Neural-network predictions

ML-r2SCAN run on cotunnite-type europous fluoride finished: G-modulus = 29.2 GPa
ML-r2SCAN+rVV10 run on P-3m1 BaMg2As2(0001) on R3m InSe(0001) (remark: this method failed a lab check) finished: ideal work of separation = 0.36 J m-2
ML-r2SCAN run on orthorhombic Y3Co2Ni2Ge4 (space group No. 71) finished: plasma energy ħω_p = 2.49 eV
ML-r2SCAN run on (11-20) rhombohedral Co2Ni8La4AlSi surface (space group No. 166) finished: vacuum work function = 3.05 eV